Machine-learning estimates, not calculations

[estimated HSE06 hybrid DFT] m-hafnium(IV) oxide, tantalum on the hafnium site paired with the vanadium interstitial (remark: shallow levels aren't counted): transition level above valence band (+3/+2) = 2.94 eV